Surrogate-model predictions for possibly hypothetical materials (not first-principles results)

Within ML-r²SCAN+rVV10, Y5Ge3(0001) (P63/mcm)/ScTaO4(010) (P2/c) (remark: this method failed a lab check) is found to have an interfacial work of separation of 1.73 J m⁻². Within ML-r²SCAN+rVV10, I-43d Cu15Si4(100) on Pnma GeS(100) (remark: this method failed a lab check) is found to have an interfacial work of separation of 1.04 J m⁻². CaSnO3(0001) (R-3)/InGaO3(0001) (P63/mmc) was studied in ML-r²SCAN+rVV10 (remark: this method failed a lab check), where its interfacial work of separation equals 0.71 J m⁻². Within ML-r²SCAN+rVV10, P-3m1 Sb2Te(0001) on Pnma NaMgF3(010) (remark: this method failed a lab check) is found to have an interfacial work of separation of 0.26 J m⁻². ErSb(100) (Fm-3m)/BeS(110) (F-43m) was studied in ML-r²SCAN+rVV10 (remark: this method failed a lab check), where its interfacial work of separation equals 0.31 J m⁻². Within ML-r²SCAN+rVV10, Ca3GeO(110) (Imma)/SiO2(001) (P43212) (remark: this method failed a lab check) is found to have an interfacial work of separation of 2.95 J m⁻². Fm-3m LaMg3(110) on R-3m Ba3Nb2O8(0001) was studied in ML-r²SCAN+rVV10 (remark: this method failed a lab check), where its interfacial work of separation equals 0.75 J m⁻². Au(100) (Fm-3m)/ZrGeO4(001) (I41/a) was studied in ML-r²SCAN+rVV10 (remark: this method failed a lab check), where its interfacial work of separation equals 0.61 J m⁻². Fm-3m LiBr(100) on F-43m YPtSb(100) was studied in ML-r²SCAN+rVV10 (remark: this method failed a lab check), where its interfacial work of separation equals 0.56 J m⁻². Within ML-r²SCAN+rVV10, Ca3SnO(110) (Pm-3m)/Bi4Ge3O12(110) (I-43d) (remark: this method failed a lab check) is found to have an interfacial work of separation of 2.16 J m⁻². Within ML-r²SCAN+rVV10, TaNi2(001) (I4/mmm)/MgSb2O6(101) (P42/mnm) (remark: this method failed a lab check) is found to have an interfacial work of separation of 2.67 J m⁻². ZnTe(110) (F-43m)/YCuS2(001) (Pnma), lattice match 3 was studied in ML-r²SCAN+rVV10 (remark: this method failed a lab check), where its interfacial work of separation equals 0.36 J m⁻².